Approximate values: calculated results with some random noise added.

For substitutional Ga on Ge site 3 (4 Ti, 2 Ge and 1 Si neighbors) in the amorphous Ti0.50(Si,Ge)0.50 contact film on Si0.5Ge0.5 (sample 4), the electron barrier height shift expected from approximate r2SCAN (Ansatz, unrelaxed) is about -0.01 eV.
With exchange and correlation described by approximate HSE06, the metastable (0/+) level's depth below the conduction band minimum for a Ga-for-Zr substitution next to a Cl-for-O substitution in m-ZrO2 is 4.74 eV.
For the E_rel (lowest found at r = 4.36 Å, q = -1, zero at the nearest pair) for a Ti-for-Hf substitution next to a N-for-O substitution in monoclinic HfO2 (P21/c), the approximate r2SCAN value is about 0.15 eV.
Our approximate HSE06 estimate of the segregation energy E_seg from the GaN interior for substitutional Si on the Al or Ga site at the Al0.25Ga0.75N/GaN(0001) heterointerface (sheet concentration of 2.85×10¹⁴ atoms/cm²) is about 0.0 eV.
For the Cu interstitial at the interface between Si0.5Ge0.5 and the Si(111) substrate (sheet concentration of 1.95×10¹⁴ atoms/cm²) (remark: another sort of site lies lower; the alloy is an ordered stand-in), we find the approximate r2SCAN partition energy in Si0.5Ge0.5 relative to Si to be about 0.17 eV.
For Pm-3m LaPd3(111) on P63/mmc InGaO3(0001) (remark: this method failed a lab check: a barrier's change between two metals on one substrate), approximate r2SCAN+rVV10 with HSE06 band edges gives the p-type Schottky barrier as 3.6 eV.
The approximate r2SCAN+rVV10 with HSE06 band edges prediction for the ΔE_c (Mo0.25W0.75Te2 relative to MoSeS) of 1L-W0.75Mo0.25Te2/1L-MoSeS is 0.59 eV.
The approximate r2SCAN with HSE06 band edges functional places the n-type Schottky barrier for a Ti3SiC2/Ge(110) stack (remark: this method failed its lab check) at 0.59 eV.
Modelling a Bi3Zr/a-ZrO2 stack (remark: a learned potential made the glass) with approximate r2SCAN, one finds that the ideal work of separation with unrelaxed surfaces is 0.9 J m⁻².
Based on approximate r2SCAN, the 3D migration barrier for C migration by the interstitial mechanism in Ta (Im-3m, bcc) is estimated at 1.81 eV.
[approximate r2SCAN (Ansatz, on VASP's structure, force limit: 0.01)] The segregation energy relative to the bulk for As in a void on the film side of the a-Ti0.50(Si,Ge)0.50/Si0.5Ge0.5 interface (sample 14, site 1, coordinated by 1 Ti, 3 Ge and 4 Si) is 1.39 eV.
Approximate r2SCAN | carbon replacing germanium or silicon at the interface of Si0.5Ge0.5 grown on (001)-oriented germanium (sheet concentration of 1.55×10¹⁴ atoms/cm²) (remark: the alloy is an ordered stand-in) | partition energy in Si0.5Ge0.5 relative to Ge | about -0.14 eV
Entry for O in Au at 550 K: approximate r2SCAN grain boundary segregation free energy = -0.67 eV.
